Estimates for ideal, clean interfaces

Compound & Method & Remark & Separation work [J/m²] \\
\hline
cubic LiBr(100) covered by cubic LuRh2(100) & ML-predicted r2SCAN+rVV10 & this method failed a lab check: work of separation & 0.72 \\
tetragonal W2B(211) covered by orthorhombic ScSi(010) & ML-predicted r2SCAN+rVV10 & - & 3.34 \\